Formula  Symmetry  Theory  Isochoric specific heat at 298 K [J/(g K)]
Na3Ga2Sb4  C2/c  ML-r2SCAN+rVV10  0.308
Co2 Cu1 O8 Ta2  C2/c  ML-r2SCAN+U  0.371
B1 Cs1 F1 O4 P1  Cc  ML-DFT (r2SCAN)  0.479
Ca2 Ga2 Po1 Se4  P$\bar{3}$m1  ML-r2SCAN+rVV10  0.287
Cd2SiGeP4  I-4  ML-DFT (r2SCAN)  0.387
Cs2 O3 Ta1  Fddd  ML-DFT (r2SCAN)  0.256
Ca5 Cu5 Er3 Sc2 Se15  Cmcm  ML-r2SCAN+rVV10  0.314
Al2 Sr1  Fd$\bar{3}$m  ML-DFT (r2SCAN)  0.504
AgYS2  P63/mmc  ML-DFT (r2SCAN)  0.356
Ga2 O2 Se1  I4$_{1}$md  ML-r2SCAN+rVV10  0.405
F3 Sr1  Pmmn  ML-DFT (r2SCAN)  0.626
Ca3 Cl15 Rb4 Sr1 Tl3  P2/c  ML-r2SCAN+rVV10  0.368
Ge3 Ru2 Y3  Cmcm  ML-DFT (r2SCAN)  0.276
SrZn2S3  P-3m1  ML-DFT (r2SCAN)  0.442
Mg4 O9 Ta2  P6$_{3}$/m  ML-DFT (r2SCAN)  0.455
As1 Cu3 O9 Sr2 Ti1 Zn1  P1  ML-DFT (r2SCAN)  0.483
La5Ta2O12  C2/m  ML-DFT (r2SCAN)  0.312
Sr5Os3O15Cl  P63cm  ML-DFT (r2SCAN)  0.360
Co1 Cu1 Te4  P2/m  ML-DFT (r2SCAN)  0.229
F5 Na2 Y1  Pnma  ML-DFT (r2SCAN)  0.756
Sr4Zn2HgIr2F22  Pm  ML-DFT (r2SCAN)  0.452
O8 W2 Zr1  Pmn2$_{1}$  ML-DFT (r2SCAN)  0.350
Cs1 F4 K1 Ni1  Amm2  ML-r2SCAN+U  0.517
Ba3InRhO6  R-3c  ML-DFT (r2SCAN)  0.318
Ca2 N3 W1  P$\bar{1}$  ML-DFT (r2SCAN)  0.380
Ra2CaNiB2O6F2  P-1  ML-DFT (r2SCAN)  0.365
GeS2  Pbam  ML-r2SCAN+rVV10  0.482
Ag1 La1 Mg1 O3  P2$_{1}$/m  ML-DFT (r2SCAN)  0.388
Ge1 O5 Sr1 Ti1  P2$_{1}$/c  ML-DFT (r2SCAN)  0.520
TlLaTe2  R-3m  ML-r2SCAN+rVV10  0.165
Ag1 Li2 Sb1 Se4  I$\bar{4}$  ML-r2SCAN+rVV10  0.331
Na1 O4 Re1  I4$_{1}$/a  ML-DFT (r2SCAN)  0.417